# Surrogate-model predictions for possibly hypothetical materials (not calculations)

Formula	Symmetry	Functional	Electronic permittivity
SrPt(PO4)2	C2/c	ML-HSE06	3.33
YAg2O4	C2/c	ML-r2SCAN and HSE06	6.78